Machine-learning estimates, not calculations

{"compound": "C2/m NbAs2(10-1) on P63/mmc Pt2Si3(0001)", "method": "ML-predicted r²SCAN+rVV10", "interfacial work of separation [J/m²]": 1.63}
{"compound": "Fm-3m TaC(100) on Fd-3m ZnAl2S4(100)", "method": "ML-predicted r²SCAN+rVV10", "remark": "this method failed a lab check: work of separation", "interfacial work of separation [J/m²]": 0.82}
{"compound": "SiO2(100) [P41212] covered by fcc Cu(100)", "method": "ML-predicted r²SCAN+rVV10", "remark": "this method failed a lab check: work of separation", "interfacial work of separation [J/m²]": 1.98}
{"compound": "Sb(0001) on top of ζ-Fe2N-structured Mo2C(110)", "method": "ML-predicted r²SCAN+rVV10", "remark": "this method has passed no lab check, and failed one on pairs that react", "interfacial work of separation [J/m²]": 2.25}
{"compound": "cubic TaN(100) covered by hexagonal WB2(0001)", "method": "ML-predicted r²SCAN+rVV10", "interfacial work of separation [J/m²]": 3.95}
{"compound": "face-centered cubic Pd(110) covered by B2 PrCd(100)", "method": "ML-predicted r²SCAN+rVV10", "interfacial work of separation [J/m²]": 4.58}
{"compound": "Pm-3m ScPt3(100) on Pbam PbZrO3(100)", "method": "ML-predicted r²SCAN+rVV10", "remark": "this method failed a lab check: work of separation", "interfacial work of separation [J/m²]": 1.33}
{"compound": "TiO2(100) [P42/mnm] covered by body-centered cubic Na(100)", "method": "ML-predicted r²SCAN+rVV10", "remark": "this method failed a lab check: work of separation", "interfacial work of separation [J/m²]": 1.14}
{"compound": "I-42d MgGeP2(100) on Pnnm FeAs2(001)", "method": "ML-predicted r²SCAN+rVV10", "interfacial work of separation [J/m²]": 1.72}
{"compound": "orthorhombic Sr2Ge(100) covered by orthorhombic CaAg(111)", "method": "ML-predicted r²SCAN+rVV10", "remark": "this method failed a lab check: work of separation", "interfacial work of separation [J/m²]": 0.89}
{"compound": "Ru(0001) on top of rutile-structured SnO2(101)", "method": "ML-predicted r²SCAN+rVV10", "remark": "this method failed a lab check: a work of adhesion's change between two substrates", "interfacial work of separation [J/m²]": 2.51}
{"compound": "orthorhombic PdSe2(001) covered by rhombohedral SrCN2(01-12)", "method": "ML-predicted r²SCAN+rVV10", "interfacial work of separation [J/m²]": 0.42}